Output of a DFT surrogate for real and hypothetical materials (not calculations)

With ML-r²SCAN, we obtain for Zr3IrRh2In3 (P-62m) a shear modulus of 50 GPa.